Machine-learning estimates, not calculations

crystal  space group  system  method  remark  result
4H-silicon carbide  P6₃mc, no. 186  diffusion of silicon-site cadmium via silicon vacancies, +2 charge state  estimated r²SCAN  -  migration barrier 4.55 eV
orthorhombic hafnium oxide (HfO₂)  Pca2₁, no. 29  Beᵢ-Naᵢ associate  estimated HSE06  shallow levels aren't counted  transition level ε(3+/+) measured from the VBM 4.14 eV
theta-alumina  -  As_{O}-Hf_{Al} associate  ML-predicted HSE06  shallow levels aren't counted  transition level ε(+/0) measured from the VBM 2.46 eV